Machine-learning estimates, not calculations

We ran ML-r²SCAN+rVV10 on CuAu(101) deposited on fluorite-structured CoSi₂(110) (remark: this method has passed no lab check, and failed one on pairs that react) and found that its ideal work of separation is 2.65 J/m2.
We ran ML-r²SCAN+rVV10 on orthorhombic Pt₂Ge₃(100) grown on bcc Li(110) and found that its ideal work of separation is 2.38 J/m2.
When rhombohedral Ca₂AsI(0001) grown on tetragonal Bi₂O₂Te(103) is calculated with ML-r²SCAN+rVV10, the ideal work of separation is 0.21 J/m2.
We ran ML-r²SCAN+rVV10 on B2 ErMg(100) grown on cubic SrTl(110) and found that its ideal work of separation is 1.62 J/m2.
We ran ML-r²SCAN+rVV10 on trigonal Ge₂As₂Te₅(0001) grown on P-AuBr(001) and found that its ideal work of separation is 0.22 J/m2.
When orthorhombic PtGe₂(110) grown on orthorhombic SrNbO₃(010) is calculated with ML-r²SCAN+rVV10, the ideal work of separation is 1.35 J/m2.
When rock-salt PaN(111) grown on rock-salt ThSe(100) is calculated with ML-r²SCAN+rVV10, the ideal work of separation is 1.95 J/m2.
We ran ML-r²SCAN+rVV10 on tetragonal BaCu₂O₂(001) grown on defect chalcopyrite ZnIn₂Se₄(100) and found that its ideal work of separation is 0.79 J/m2.
We ran ML-r²SCAN+rVV10 on cubic Pd₃Sn(110) grown on cubic LaSn₃(100) and found that its ideal work of separation is 2.85 J/m2.
We ran ML-r²SCAN+rVV10 on δ-NbN(100) grown on cubic PtAl(100) and found that its ideal work of separation is 1.82 J/m2.
We ran ML-r²SCAN+rVV10 on trigonal Ta₂C(0001) grown on cubic ScB₁₂(110) and found that its ideal work of separation is 5.04 J/m2.
When B2 ErMg(100) grown on α-Pa(110) is calculated with ML-r²SCAN+rVV10, the ideal work of separation is 2.64 J/m2.
We ran ML-r²SCAN+rVV10 on fcc Ni(111) grown on cubic RbBr(110) (remark: this method failed a lab check: work of separation) and found that its ideal work of separation is 0.41 J/m2.
When tetragonal Nb₅Te₄(110) grown on cubic TaC(100) is calculated with ML-r²SCAN+rVV10, the ideal work of separation is 0.95 J/m2.
We ran ML-r²SCAN+rVV10 on orthorhombic BaCu₂Se₂(101) grown on rhombohedral Sb₂Te₂Se(0001) and found that its ideal work of separation is 0.35 J/m2.
When Tl(0001) on Mo-ended MoB2(0001) (rhombohedral MoB2 structure) is calculated with ML-r²SCAN+rVV10 (remark: this method has passed no lab check, and failed one on pairs that react), the ideal work of separation is 2.24 J/m2.
We ran ML-r²SCAN+rVV10 on P42/mnm RuO2(101) on P6/mmm NdGa2(0001) and found that its ideal work of separation is 4.26 J/m2.
We ran ML-r²SCAN+rVV10 on cubic NaF(100) grown on rhombohedral BaNiF₆(101̄0) and found that its ideal work of separation is 0.28 J/m2.
When TaN(112̄0) [P6̄2m] grown on tetragonal Cu₂HgSiTe₄(001) is calculated with ML-r²SCAN+rVV10 (remark: this method failed a lab check: work of separation), the ideal work of separation is 0.8 J/m2.
We ran ML-r²SCAN+rVV10 on Pnma NiGe(001) on R-3m Ba2NF(0001) (remark: this method failed a lab check: work of separation) and found that its ideal work of separation is 0.78 J/m2.
We ran ML-r²SCAN+rVV10 on cubic YSb(100) grown on tetragonal MnGa(001) and found that its ideal work of separation is 2.05 J/m2.
When P63/mmc VP(10-10) on F-43m GaSb(100) is calculated with ML-r²SCAN+rVV10 (remark: this method failed a lab check: work of separation), the ideal work of separation is 1.6 J/m2.
When tetragonal YSi₂(001) grown on tetragonal Sr₂Nb₅O₉(001) is calculated with ML-r²SCAN+rVV10, the ideal work of separation is 1.46 J/m2.
When cubic MgRh₂O₄(110) grown on tetragonal Ba₂CaWO₆(112) is calculated with ML-r²SCAN+rVV10, the ideal work of separation is 3.28 J/m2.